Estimates, from a fitted model

Columns: ML-estimated bulk modulus [GPa]; ML-estimated Debye temperature Θ_D [K]; ML-estimated highest phonon frequency ω_max [cm⁻¹]; ML-estimated formation enthalpy [eV/atom]
Mn2 O4 Te1: 72 330 720 -1.68
Zn2TeS4: 31 250 390 -0.53
Ni1 Pd1 V1: 190 410 260 -0.16
Zn0.8Fe0.2Se: 60 260 240 -0.76
CsBaF3: 37 220 270 -3.64
O9 Si3 Sr1 Ti1: 120 600 1100 -3.23
Mo1 V2: 220 400 320 -0.10
Sm2SrFe2O7: 160 450 660 -2.90